Every entry in this file is a machine-learned estimate of what the listed functional would return, not a calculated or measured result. Some random noise has been added.

For interstitial Al as a nearest neighbour of a single Zr interstitial in La2O3, the binding energy (neutral pair relative to its separate neutral parts, positive if bound) at the ML-estimated HSE06 level of theory is 0.4 eV.
In the ML-estimated HSE06 description of the 1NN complex of H on the C sublattice with substitutional Cd on the Si site in 4H-SiC (remark: all defects neutral), the pair binding energy is about 2.9 eV.
Checked the ML-estimated HSE06 pair binding energy for the first-neighbour pair formed by one O atom in place of a host Te atom and a single S atom replacing Te in zinc-blende ZnTe (remark: all defects neutral) and got 0.61 eV.
The value we adopt for the ML-estimated HSE06 neutral-state binding energy of zircon, ZrSiO4 with the O interstitial sitting right next to the Br_O substitutional defect is 2.9 eV.
